Machine-learning estimates for real and hypothetical materials:

At the ML-r2SCAN+U level, Ba3CrF5 in P2/m shows a mh* of 4.1 m₀.

According to ML-r2SCAN+rVV10, C36H28CuPa2O2 in P-1 has a mh* of 14.1 m₀.

According to ML-r2SCAN meta-GGA, barium hexafluoroiridate(IV) (BaIrF6) in Fm-3m, No. 225 has a mh* of 13.4 m₀.

According to ML-r2SCAN meta-GGA, LaBi2BTeO8 in P-1, No. 2 has a mh* of 3.22 m₀.

At the ML-r2SCAN+rVV10 level, K2HgCl4 in I4/mmm, No. 139 shows a mh* of 0.91 m₀.

At the ML-r2SCAN meta-GGA level, calcium tungsten oxide (CaWO4) in P21/c, No. 14 shows a mh* of 3.5 m₀.

According to ML-r2SCAN+rVV10, NaPbYCl6 in P-31c, No. 163 has a mh* of 1.48 m₀.

At the ML-r2SCAN meta-GGA level, Y2CuO4 in I4/mmm, No. 139 shows a mh* of 0.56 m₀.

At the ML-r2SCAN+rVV10 level, C20H14F2 in P21/c, No. 14 shows a mh* of 5.8 m₀.

According to ML-r2SCAN meta-GGA, Nb2As4O15 in P-1 has a mh* of 9.6 m₀.

According to ML-r2SCAN+rVV10, In4Po3GeCl3F3 in P21/m has a mh* of 0.48 m₀.

At the ML-r2SCAN meta-GGA level, LiSnO(AsO4) in P2, No. 3 shows a mh* of 4.5 m₀.

According to ML-r2SCAN meta-GGA, AgBa2ReO6 in P21/c, No. 14 has a mh* of 1.92 m₀.

According to ML-r2SCAN meta-GGA, Ti2InCuGe2O12 in Fmm2, No. 42 has a mh* of 1.99 m₀.

At the ML-r2SCAN+rVV10 level, Ga7H8O3 in P-1, No. 2 shows a mh* of 1.68 m₀.

At the ML-r2SCAN+rVV10 level, TiSi3Se2S6 in P2/c, No. 13 shows a mh* of 1.36 m₀.

According to ML-r2SCAN meta-GGA, Li4Hf4VAs3O20 in C2/c, No. 15 has a mh* of 8.3 m₀.

At the ML-r2SCAN+rVV10 level, LiPuCl6 in P-31m, No. 162 shows a mh* of 5.1 m₀.

According to ML-r2SCAN+U, NiAl2TiO6 in R3 has a mh* of 7.6 m₀.

At the ML-r2SCAN+U level, Au3Cr7O12 in P-31m, No. 162 shows a mh* of 2.58 m₀.

According to ML-r2SCAN meta-GGA, NdTeH4F in P-1, No. 2 has a mh* of 0.73 m₀.

According to ML-r2SCAN meta-GGA, LiCaHf3V9O30 in Pc, No. 7 has a mh* of 12.2 m₀.

At the ML-r2SCAN meta-GGA level, CaSi2P6 in Cmc21, No. 36 shows a mh* of 0.94 m₀.

At the ML-r2SCAN+rVV10 level, CsRb3Hg2Cl8 in R3m, No. 160 shows a mh* of 3.5 m₀.